ML-r2SCAN with HSE06 band edges predicts that Zr_{Dy} in DyBi2O4I (space group P4/mmm, no. 123) (remark: further charges may be stable; 4f levels left out) has a transition level above valence band (+1/0) of 2.12 eV.
ML-RPBE gives the (001) surface of Zn2Sn2Sb3As (space group C2) a surface energy of 0.34 J/m2.
an ML model of a dielectric-dependent hybrid + spin-orbit coupling predicts that the β-Al1.5In0.25Ga0.25O3/β-AlGaO3 interface, pseudomorphic on β-Al0.5Ga1.5O3(001) (remark: this method failed a lab check) has a hole barrier from the first layer into the second of -0.14 eV.
ML-r2SCAN+rVV10 with HSE06 band edges predicts that the Pt2Ge(10-10) (P-62m)/RuSi(100) (P2_13) interface (remark: this method failed a lab check) has an electron barrier of 0.41 eV.
ML-HSE06 gives the Sr2Co5CuSe2O7(230) surface (space group Pmn2_1, no. 31) (from the bulk band edges) an ionization energy of 5.37 eV.
ML-r2SCAN predicts that the Ti3Co2Ni(001) surface (space group P4/mmm, no. 123) has a work function of 4.27 eV.
ML-r2SCAN predicts that amorphous Sr43Si39Al18 oxide (remark: a learned potential made the glass) has a formation energy of -3.18 eV/atom.
ML-r2SCAN predicts that a solid solution of bromine in copper at a temperature of 500 K has a free energy of segregation to grain boundaries of -1.15 eV.
ML-r2SCAN predicts that Si2GeN4 (space group Pnma, no. 62) has a hole mass of 1.49 m_e.
ML-r2SCAN gives the CaLuIO6(10-11) surface (space group P-31c, no. 163) an ionization energy of 6.32 eV.
ML-r2SCAN gives Ca5AlAgAs3O12F5 (space group R3, no. 146) a hole mass of 19.5 m_e.
ML-r2SCAN+rVV10 with HSE06 band edges predicts that S vacancy in PtTi3S8 (space group R-3m) (in the growth that favours it most) (remark: further charges may be stable) has a formation energy with Fermi level in mid gap of 1.36 eV.
ML-HSE06 gives Zn5Mg4V6O24 (space group C2/c) (remark: without LO-TO splitting) a top optical phonon of 972 cm-1.
ML-r2SCAN+rVV10 predicts that a-Hf-Y-O-N (cation ratio Hf:Y = 52:48, N/(N+O) = 0.22) (remark: a learned potential made the glass) has a formation energy of -3.32 eV/atom.
ML-r2SCAN with HSE06 band edges predicts that NbAu2 on GaSb(110) (remark: this method failed a lab check) has an electron barrier of 0.38 eV.
ML-r2SCAN+rVV10 on a learned potential's paths gives Ge interstitial migration in ordered CdCu2Si1.5Ge1.5S8 (space group P2_1/c, no. 14) (ion charge: 2, path: the easiest) a migration barrier of 0.73 eV.